| Formula | Symmetry | Case | Method | Remark | Result |
|---|---|---|---|---|---|
| P213 PdGa (100)/Fm-3m Al (100) junction | - | - | ML-r2SCAN+rVV10 | this method failed a lab check | interfacial work of separation 2.32 J m-2 |
| YSc2Al3 | I4/mmm | - | ML-r2SCAN | - | bulk resistivity at room temperature 27.2 μΩ-cm |
| β-AlInxGa1−xO3 (x = 0.25)/β-(InxGa1−x)2O3 (x = 0.125) on β-AlIn0.5Ga0.5O3(001) | - | - | an ML model of a dielectric-dependent hybrid+SOC | this method failed a lab check | electron barrier from the first layer into the second layer -0.67 eV |
| Al8Cu5Fe5O24 | Amm2 | - | ML-r2SCAN | - | incompressibility 195 GPa |
| BaO6PtS | P312 | - | ML-r2SCAN | - | high-frequency dielectric constant ε∞ 4.11 |
| CaSi/AlSb (001) contact | - | - | ML-r2SCAN with HSE06 band edges | this method failed a lab check | barrier height ΦBn 0.69 eV |
| Al4Br5I6PPb5S4 | P-1 | - | ML-HSE06 | - | predicted band gap Eg 3.03 eV |
| amorphous N71La29 oxide | - | - | ML-r2SCAN | a learned potential made the glass | static dielectric constant ε0 11.2 |
| N4Re2Zn | Pnnm | carbon replacing nitrogen | ML-r2SCAN with HSE06 band edges | further charges may be stable | (0/-) thermodynamic transition level above the valence band edge 0.05 eV |
| a-Hf0.65Al0.35O1.54N0.19 | - | - | ML-r2SCAN+rVV10 | a learned potential made the glass | Young's modulus E 159 GPa |
| CoOs3S(12-32) | R-3c | - | ML-r2SCAN | - | surface formation energy 1.27 J m-2 |
| a-SiO2–Al2O3–Sc2O3 (66.7 mol% SiO2, 28.7 mol% Al2O3, 4.7 mol% Sc2O3) | - | - | ML-r2SCAN | a learned potential made the glass | ΔEf -3.04 eV/atom |